Estimated by a model fitted to DFT

| Crystal | Method | Remark | Work of separation (WoS) [J m⁻²] |
|---|---|---|---|
| WC(10-10)/TaRu(101) interface | ML-r2SCAN+rVV10 | - | 5.24 |
| Dy(10-10)/WC(10-11) interface | ML-r2SCAN+rVV10 | - | 3.6 |
| Pnma Ru4Si3(001) on Pna21 CdP2(100) | ML-r2SCAN+rVV10 | this method failed a lab check: work of separation | 1.78 |
| I4/mcm Fe2B(101) on P63/mmc Ta2AlC(0001) | ML-r2SCAN+rVV10 | - | 5.15 |